Calculated results with some random noise added

Within approximate HSE06, a nearest-neighbor pair of Si on the Ga site and a Fe atom occupying a Ga site in alpha-GaN is found to have a binding energy with the Fermi level at mid-gap of 0.01 eV.